Surrogate-model predictions

estimated r2SCAN+rVV10 gives a Ta(110)/GaAs(110) junction (remark: this method failed a lab check: work of separation) a work of interfacial separation of 2.62 J/m^2.
estimated r2SCAN+rVV10 predicts that an InSe(0001) [P6₃/mmc]/Cs₂P₃(001) junction has a work of interfacial separation of 0.22 J/m^2.